A fitted model's guesses for real and hypothetical materials (not simulated directly)

| crystal | theory | remark | work of separation W_sep [J m-2] |
|---|---|---|---|
| Ag(001)/Pd₂Si(0001) (Fe2P structure) | ML-r²SCAN+rVV10 | this method failed a lab check | 2.3 |
| Pt(001)/CaTiO₃(100) (orthorhombic perovskite structure) | ML-r²SCAN+rVV10 | this method failed a lab check | 1.2 |
| Al(001) on LaScO3(100) (orthorhombic perovskite structure) | ML-r²SCAN+rVV10 | this method failed a lab check | 1.4 |
| Ni(001)/Ta₃N₅(011) (pseudobrookite structure) | ML-r²SCAN+rVV10 | this method failed a lab check | 2.3 |
| Cd(0001)/Zr-terminated SrZrO₃(010) (orthorhombic perovskite structure) | ML-r²SCAN+rVV10 | this method failed a lab check | 0.7 |
| Ag(001) on ReO3(110) (rhenium trioxide structure) | ML-r²SCAN+rVV10 | this method failed a lab check | 0.8 |
| TiN(001)/NbSi₂(11−21) (C40 structure) | ML-r²SCAN+rVV10 | this method failed a lab check | 1.9 |
| Ag(001) on NaTaO3(010) (orthorhombic perovskite structure) | ML-r²SCAN+rVV10 | this method failed a lab check | 0.5 |